Compound & Method & Remark & Result \\
\hline
KTaO$_{3}$–LaAlO$_{3}$ heterointerface, strained to SrTiO$_{3}$ (001) & an ML model of a dielectric-dependent hybrid + spin-orbit coupling & this method failed a lab check & electron barrier from KTaO$_{3}$ into LaAlO$_{3}$ 1.82 eV \\
β-AlGaO$_{3}$–β-Al$_{0.25}$In$_{0.25}$Ga$_{1.5}$O$_{3}$ heterointerface, strained to β-Ga$_{2}$O$_{3}$ (001) & an ML model of a dielectric-dependent hybrid + spin-orbit coupling & this method failed a lab check & electron barrier from β-AlGaO$_{3}$ into β-Al$_{0.25}$In$_{0.25}$Ga$_{1.5}$O$_{3}$ -0.89 eV \\
SrHf$_{0.5}$Ti$_{0.5}$O$_{3}$–AgNbO$_{3}$ heterointerface, strained to NdGaO$_{3}$ (001) & an ML model of a dielectric-dependent hybrid + spin-orbit coupling & this method failed a lab check & electron barrier from SrHf$_{0.5}$Ti$_{0.5}$O$_{3}$ into AgNbO$_{3}$ -1.58 eV \\
SrSnO$_{3}$–SrZr$_{0.5}$Sn$_{0.5}$O$_{3}$ heterointerface, strained to K$_{0.5}$Ag$_{0.5}$TaO$_{3}$ (001) & an ML model of a dielectric-dependent hybrid + spin-orbit coupling & this method failed a lab check & electron barrier from SrSnO$_{3}$ into SrZr$_{0.5}$Sn$_{0.5}$O$_{3}$ 2.42 eV \\
La$_{0.5}$Y$_{0.5}$ScO$_{3}$–KTa$_{0.75}$Nb$_{0.25}$O$_{3}$ heterointerface, strained to SrZrO$_{3}$ (001) & an ML model of a dielectric-dependent hybrid + spin-orbit coupling & this method failed a lab check & electron barrier from La$_{0.5}$Y$_{0.5}$ScO$_{3}$ into KTa$_{0.75}$Nb$_{0.25}$O$_{3}$ -2.64 eV \\
La0.5Bi0.5InO3/LaGa0.5In0.5O3 on Ca0.5Pb0.5HfO3(001) & an ML model of a dielectric-dependent hybrid + spin-orbit coupling & this method failed a lab check & electron barrier from La$_{0.5}$Bi$_{0.5}$InO$_{3}$ into LaGa$_{0.5}$In$_{0.5}$O$_{3}$ 0.45 eV \\
β-In0.5Ga1.5O3/β-Al1.25In0.5Ga0.25O3 on β-Ga2O3(001) & an ML model of a dielectric-dependent hybrid + spin-orbit coupling & this method failed a lab check & electron barrier from β-In$_{0.5}$Ga$_{1.5}$O$_{3}$ into β-Al$_{1.25}$In$_{0.5}$Ga$_{0.25}$O$_{3}$ 0.77 eV \\
Sr0.5Pb0.5Sn0.75Ti0.25O3/Sr0.5Pb0.5Hf0.25Ti0.75O3 on Ba0.5Pb0.5SnO3(001) & an ML model of a dielectric-dependent hybrid + spin-orbit coupling & this method failed a lab check & electron barrier from Sr$_{0.5}$Pb$_{0.5}$Sn$_{0.75}$Ti$_{0.25}$O$_{3}$ into Sr$_{0.5}$Pb$_{0.5}$Hf$_{0.25}$Ti$_{0.75}$O$_{3}$ -0.94 eV \\
BaSnO$_{3}$–Ba$_{0.5}$Pb$_{0.5}$SnO$_{3}$ heterointerface, strained to PrScO$_{3}$ (001) & an ML model of a dielectric-dependent hybrid + spin-orbit coupling & this method failed a lab check & electron barrier from BaSnO$_{3}$ into Ba$_{0.5}$Pb$_{0.5}$SnO$_{3}$ 0.18 eV \\
PbHf0.25Sn0.75O3/PbHf0.75Ti0.25O3 on SrTiO3(001) & an ML model of a dielectric-dependent hybrid + spin-orbit coupling & this method failed a lab check & electron barrier from PbHf$_{0.25}$Sn$_{0.75}$O$_{3}$ into PbHf$_{0.75}$Ti$_{0.25}$O$_{3}$ 0.05 eV \\
AgNbO$_{3}$–LaAl$_{0.25}$Sc$_{0.75}$O$_{3}$ heterointerface, strained to PbTiO$_{3}$ (001) & an ML model of a dielectric-dependent hybrid + spin-orbit coupling & this method failed a lab check & electron barrier from AgNbO$_{3}$ into LaAl$_{0.25}$Sc$_{0.75}$O$_{3}$ 3.26 eV \\
β-(Al$_{0.75}$In$_{0.25}$)$_{2}$O$_{3}$–β-AlGaO$_{3}$ heterointerface, strained to β-AlIn$_{0.25}$Ga$_{0.75}$O$_{3}$ (−201) & an ML model of a dielectric-dependent hybrid + spin-orbit coupling & this method failed a lab check & electron barrier from β-Al$_{1.5}$In$_{0.5}$O$_{3}$ into β-AlGaO$_{3}$ -0.16 eV \\
KTaO$_{3}$–Ba$_{0.5}$Pb$_{0.5}$TiO$_{3}$ heterointerface, strained to KTaO$_{3}$ (001) & an ML model of a dielectric-dependent hybrid + spin-orbit coupling & this method failed a lab check & electron barrier from KTaO$_{3}$ into Ba$_{0.5}$Pb$_{0.5}$TiO$_{3}$ -0.25 eV \\
Na0.5Ag0.5TaO3/PbZrO3 on NaTaO3(001) & an ML model of a dielectric-dependent hybrid + spin-orbit coupling & this method failed a lab check & electron barrier from Na$_{0.5}$Ag$_{0.5}$TaO$_{3}$ into PbZrO$_{3}$ 0.08 eV \\
AgTaO$_{3}$–K$_{0.5}$Ag$_{0.5}$Ta$_{0.25}$Nb$_{0.75}$O$_{3}$ heterointerface, strained to Ba$_{0.5}$Pb$_{0.5}$Ti$_{0.25}$Ge$_{0.75}$O$_{3}$ (001) & an ML model of a dielectric-dependent hybrid + spin-orbit coupling & this method failed a lab check & electron barrier from AgTaO$_{3}$ into K$_{0.5}$Ag$_{0.5}$Ta$_{0.25}$Nb$_{0.75}$O$_{3}$ -0.72 eV \\
Ca0.5Pb0.5Zr0.75Hf0.25O3/Sr0.5Pb0.5Zr0.5Ti0.5O3 on KTaO3(001) & an ML model of a dielectric-dependent hybrid + spin-orbit coupling & this method failed a lab check & electron barrier from Ca$_{0.5}$Pb$_{0.5}$Zr$_{0.75}$Hf$_{0.25}$O$_{3}$ into Sr$_{0.5}$Pb$_{0.5}$Zr$_{0.5}$Ti$_{0.5}$O$_{3}$ -1.19 eV \\
LaScO$_{3}$–KTaO$_{3}$ heterointerface, strained to BaSn$_{0.25}$Ti$_{0.75}$O$_{3}$ (001) & an ML model of a dielectric-dependent hybrid + spin-orbit coupling & this method failed a lab check & electron barrier from LaScO$_{3}$ into KTaO$_{3}$ -2.51 eV \\
PbSnO$_{3}$–Ba$_{0.5}$Sr$_{0.5}$ZrO$_{3}$ heterointerface, strained to YScO$_{3}$ (001) & an ML model of a dielectric-dependent hybrid + spin-orbit coupling & this method failed a lab check & electron barrier from PbSnO$_{3}$ into Ba$_{0.5}$Sr$_{0.5}$ZrO$_{3}$ 1.46 eV \\
β-Al$_{0.5}$In$_{0.5}$GaO$_{3}$–β-(Al$_{0.125}$Ga$_{0.875}$)$_{2}$O$_{3}$ heterointerface, strained to β-Al$_{0.75}$In$_{0.25}$GaO$_{3}$ (010) & an ML model of a dielectric-dependent hybrid + spin-orbit coupling & this method failed a lab check & electron barrier from β-Al$_{0.5}$In$_{0.5}$GaO$_{3}$ into β-Al$_{0.25}$Ga$_{1.75}$O$_{3}$ 0.36 eV \\
K$_{0.5}$Na$_{0.5}$TaO$_{3}$–K$_{0.5}$Ag$_{0.5}$TaO$_{3}$ heterointerface, strained to BaSnO$_{3}$ (001) & an ML model of a dielectric-dependent hybrid + spin-orbit coupling & this method failed a lab check & electron barrier from K$_{0.5}$Na$_{0.5}$TaO$_{3}$ into K$_{0.5}$Ag$_{0.5}$TaO$_{3}$ 0.00 eV \\
Ba$_{0.5}$Sr$_{0.5}$TiO$_{3}$–BaSn$_{0.25}$Ti$_{0.75}$O$_{3}$ heterointerface, strained to KTa$_{0.5}$Sb$_{0.5}$O$_{3}$ (001) & an ML model of a dielectric-dependent hybrid + spin-orbit coupling & this method failed a lab check & electron barrier from Ba$_{0.5}$Sr$_{0.5}$TiO$_{3}$ into BaSn$_{0.25}$Ti$_{0.75}$O$_{3}$ -0.07 eV \\
β-Al0.25Ga1.75O3/β-Al0.75In0.5Ga0.75O3 on β-Al0.75Ga1.25O3(001) & an ML model of a dielectric-dependent hybrid + spin-orbit coupling & this method failed a lab check & electron barrier from β-Al$_{0.25}$Ga$_{1.75}$O$_{3}$ into β-Al$_{0.75}$In$_{0.5}$Ga$_{0.75}$O$_{3}$ -0.23 eV \\
β-Al$_{0.25}$In$_{0.25}$Ga$_{1.5}$O$_{3}$–β-Al$_{0.5}$In$_{0.5}$GaO$_{3}$ heterointerface, strained to β-Al$_{1.25}$In$_{0.5}$Ga$_{0.25}$O$_{3}$ (010) & an ML model of a dielectric-dependent hybrid + spin-orbit coupling & this method failed a lab check & electron barrier from β-Al$_{0.25}$In$_{0.25}$Ga$_{1.5}$O$_{3}$ into β-Al$_{0.5}$In$_{0.5}$GaO$_{3}$ -0.08 eV \\
β-Al$_{0.25}$In$_{0.5}$Ga$_{1.25}$O$_{3}$–β-Ga$_{2}$O$_{3}$ heterointerface, strained to β-Al$_{0.5}$In$_{0.25}$Ga$_{1.25}$O$_{3}$ (−201) & an ML model of a dielectric-dependent hybrid + spin-orbit coupling & this method failed a lab check & electron barrier from β-Al$_{0.25}$In$_{0.5}$Ga$_{1.25}$O$_{3}$ into β-Ga$_{2}$O$_{3}$ -0.02 eV \\
NaTa$_{0.25}$Sb$_{0.75}$O$_{3}$–PbTiO$_{3}$ heterointerface, strained to LSAT (001) & an ML model of a dielectric-dependent hybrid + spin-orbit coupling & this method failed a lab check & electron barrier from NaTa$_{0.25}$Sb$_{0.75}$O$_{3}$ into PbTiO$_{3}$ -0.26 eV \\
β-Al$_{1.25}$In$_{0.5}$Ga$_{0.25}$O$_{3}$–β-Al$_{0.25}$In$_{0.25}$Ga$_{1.5}$O$_{3}$ heterointerface, strained to β-Ga$_{2}$O$_{3}$ (010) & an ML model of a dielectric-dependent hybrid + spin-orbit coupling & this method failed a lab check & electron barrier from β-Al$_{1.25}$In$_{0.5}$Ga$_{0.25}$O$_{3}$ into β-Al$_{0.25}$In$_{0.25}$Ga$_{1.5}$O$_{3}$ -0.41 eV \\
PbHfO$_{3}$–Ba$_{0.5}$Pb$_{0.5}$TiO$_{3}$ heterointerface, strained to SrTiO$_{3}$ (001) & an ML model of a dielectric-dependent hybrid + spin-orbit coupling & this method failed a lab check & electron barrier from PbHfO$_{3}$ into Ba$_{0.5}$Pb$_{0.5}$TiO$_{3}$ -0.49 eV \\
NaTa$_{0.5}$Nb$_{0.5}$O$_{3}$–LaGa$_{0.5}$Sc$_{0.5}$O$_{3}$ heterointerface, strained to La$_{0.5}$Bi$_{0.5}$InO$_{3}$ (001) & an ML model of a dielectric-dependent hybrid + spin-orbit coupling & this method failed a lab check & electron barrier from NaTa$_{0.5}$Nb$_{0.5}$O$_{3}$ into LaGa$_{0.5}$Sc$_{0.5}$O$_{3}$ 2.72 eV \\
β-(Al$_{0.375}$Ga$_{0.625}$)$_{2}$O$_{3}$–β-(Al$_{0.625}$Ga$_{0.375}$)$_{2}$O$_{3}$ heterointerface, strained to β-Al$_{1.5}$Ga$_{0.5}$O$_{3}$ (010) & an ML model of a dielectric-dependent hybrid + spin-orbit coupling & this method failed a lab check & electron barrier from β-Al$_{0.75}$Ga$_{1.25}$O$_{3}$ into β-Al$_{1.25}$Ga$_{0.75}$O$_{3}$ 0.56 eV \\
LaGa0.75In0.25O3/Ba0.5Sr0.5Zr0.25Ti0.75O3 on SrTiO3(001) & an ML model of a dielectric-dependent hybrid + spin-orbit coupling & this method failed a lab check & electron barrier from LaGa$_{0.75}$In$_{0.25}$O$_{3}$ into Ba$_{0.5}$Sr$_{0.5}$Zr$_{0.25}$Ti$_{0.75}$O$_{3}$ -2.00 eV \\
BaSnO3/SrZr0.75Ti0.25O3 on CaHf0.25Ti0.75O3(001) & an ML model of a dielectric-dependent hybrid + spin-orbit coupling & this method failed a lab check & electron barrier from BaSnO$_{3}$ into SrZr$_{0.75}$Ti$_{0.25}$O$_{3}$ 1.39 eV \\
Ba$_{0.5}$Pb$_{0.5}$TiO$_{3}$–NaSbO$_{3}$ heterointerface, strained to NaTa$_{0.25}$Sb$_{0.75}$O$_{3}$ (001) & an ML model of a dielectric-dependent hybrid + spin-orbit coupling & this method failed a lab check & electron barrier from Ba$_{0.5}$Pb$_{0.5}$TiO$_{3}$ into NaSbO$_{3}$ -0.68 eV \\